Estimates, from a fitted model

For each compound: ML-estimated band gap [eV]; ML-estimated Debye temperature Θ_D [K]; ML-estimated linear thermal expansivity [ppm/°C]
BaLa2NiO5 | 2.33, 333, 12.8
RbZrSbS4 | 1.81, 210, 18.6
Tl2SeGaAlS3 | 2.38, 185, 12.1
Tl3CsSe2 | 1.08, 105, 25.7
orthorhombic Zr0.01Ti1.99O3 (Pnma) | 0.25, 697, 10.3
Sr0.75Ba0.25GeO3 | 4.64, 409, 10.3
K2Hg3S4 | 2.53, 155, 23.3
Ba4P2S | 1.27, 200, 15.6
CaCeS3 | 2.10, 298, 11.6
Na0.85Rb0.15Li2PS4 | 3.61, 303, 23.5
P63/m Pr3MoBr3O6 | 2.81, 289, 13.6
Ba2NBr | 1.92, 187, 17.0
CaHgSbSe3 | 1.52, 174, 16.6
Cu3Ta2AsSe11 | 1.10, 191, 12.7
Rb2TeOF4 | 5.44, 191, 34.7
In0.8Al0.2As | 0.84, 261, 5.3
Li4ZnSb2 | 1.17, 275, 22.8
Pna21 Pr0.3Sc0.7BS3 | 2.25, 336, 10.0
orthorhombic HoCuPbO3 (Pnma) | 2.19, 259, 8.6
F-43m NaLiWO4 | 4.88, 355, 22.1
Ge3AsSb2 | 0.63, 238, 14.6
MgSnAs2 | 1.11, 265, 4.8
Mg2Cd3Se4.25S0.75 | 2.56, 207, 5.0
Cr0.03Sn0.97I4 | 1.99, 97.8, 28.8